Machine-learning estimates, not calculations

Task: estimate the estimated r2SCAN+rVV10 result for a film of monoclinic Pd5B2(100) on tetragonal Ba2PbO4(110) (remark: this method failed a lab check: work of separation).
Answer: ideal work of separation (W_sep) 1.7 J/m^2

Task: estimate the estimated r2SCAN+rVV10 result for a film of cubic Mo3Si(110) on cubic Co2MnSi(110).
Answer: ideal work of separation (W_sep) 4.4 J/m^2

Q: What does estimated r2SCAN+rVV10 give for a film of tetragonal BaTiO3(110) on monoclinic Gd3BiO3(100)?
A: The ideal work of separation (W_sep) is 1.8 J/m^2.

Q: What does estimated r2SCAN+rVV10 give for a film of rhombohedral B6As(10-11) on tetragonal CdZnTe2(112) [zincblende (110)]?
A: The ideal work of separation (W_sep) is 1.7 J/m^2.

Task: estimate the estimated r2SCAN+rVV10 result for a film of cubic YSe(100) on anti-ThCr2Si2-type Gd2BiO2(001).
Answer: ideal work of separation (W_sep) 1.9 J/m^2

Q: What does estimated r2SCAN+rVV10 give for a film of orthorhombic ZrTe5(010) on tetragonal NbAs(103)?
A: The ideal work of separation (W_sep) is 0.5 J/m^2.

Q: What does estimated r2SCAN+rVV10 give for a film of hexagonal NiSb(10-11) on cubic CdS(100) (remark: this method failed a lab check: work of separation)?
A: The ideal work of separation (W_sep) is 1.4 J/m^2.

Q: What does estimated r2SCAN+rVV10 give for the Hf(0001)/PbWO4(001) interface (remark: this method failed a lab check: a work of adhesion's change between two substrates)?
A: The separation work is 2.6 J/m^2.